These notes report only estimates from a machine-learned model of what the named methods would give, not calculations or measurements. Some random noise has been added.

With exchange and correlation described by ML-predicted r²SCAN, the interfacial work of separation for Sr(001) bonded to CrB-type YSi(010) with 6.4 atoms of C per square nanometre in between (remark: not checked against measurements) is 1.3 J/m^2.
The ML-predicted r²SCAN interfacial work of separation (both surfaces relaxed, impurity retained by the one that binds it more strongly) for TiSi2(010) (C49 type) coated with Bi(0001), with 1.29 ML of Cl at the boundary (remark: not checked against measurements) is about 0.06 J/m^2.
Method: ML-predicted r2SCAN+rVV10; property: separation energy per unit area (after relaxation, impurity kept on the side that minimizes the energy); structure: the In(101)/rock salt-type VN(001) interface after the addition of 5.2 atoms of Mg per square nanometre (remark: this method has passed no lab check, and failed one on pairs that react); value: 1.2 J/m^2.
The entry for TaN-terminated ε-Fe2N-type Ta2N(-12-11) covered first with 5.9e14 O atoms per square centimetre and then with Sb(0001) (remark: not checked against measurements) records the ML-predicted r²SCAN interfacial work of separation (both surfaces relaxed, impurity retained by the one that binds it more strongly) as about 0.42 J/m^2.
The value we adopt for the ML-predicted r²SCAN relaxed separation work (lower of the values for leaving the impurity on the film or on the substrate) of the NiAl(110)/Ti-terminated aluminium diboride-type TiB2(0001) junction incorporating B at a dose of 3.4e14 cm^-2 (remark: not checked against measurements) is 3.8 J/m^2.
Within ML-predicted r2SCAN+rVV10, the relaxed work of separation for the Bi(0001)/Mo-terminated rhombohedral MoB2-type MoB2(0001) interface after the addition of a sheet density of 1.3e15 S atoms per cm² (remark: this method has passed no lab check, and failed one on pairs that react) comes to 0.4 J/m^2.
The short answer is that the ML-predicted r2SCAN+rVV10 work of separation (relaxed separated slabs minus the joined interface, per unit area, with the impurity on its preferred side) for Mg(0001) on rock salt-type ZrC(001) with 7.4 atoms of Mn per square nanometre between them (remark: this method has passed no lab check, and failed one on pairs that react) is about 1.5 J/m^2.
Checked the ML-predicted r²SCAN relaxed adhesion energy (work per area to split the interface, minimized over which surface keeps the impurity) for Co(0001) in contact with rock salt-type LiF(001) across an interface containing Cl at 1/2 monolayer coverage (remark: not checked against measurements) and got about 0.0 J/m^2.
The table lists the ML-predicted r²SCAN relaxed separation work (lower of the values for leaving the impurity on the film or on the substrate) for Pb(001) in contact with Sn-terminated 211 MAX-type Zr2SnC(0001) across an interface containing H at 1.09 monolayer coverage (remark: not checked against measurements) as about 0.0 J/m^2.
For reference, the ML-predicted r²SCAN relaxed interfacial work of separation for the Na(110)/ZrO2(210) (polar orthorhombic hafnia type) junction incorporating an amount of H equivalent to 1.33 ML (remark: not checked against measurements) is about 1.2 J/m^2.
We report the ML-predicted r²SCAN relaxed work of separation (cost per unit area of detaching the film, with the impurity on the more favourable face) for Ag(001) deposited over O at an areal density of 3.5 nm^-2 on C40-type TaSi2(11-21) (remark: not checked against measurements) as about 1.0 J/m^2.
